Estimates for ideal, clean interfaces

Compound & Theory & Work of interfacial separation [J m⁻²] \\
\hline
carbon(111) [Fd$\bar{3}$m] grown on boron nitride (111)B [F$\bar{4}$3m] & ML-estimated r2SCAN+rVV10 & 4.7 \\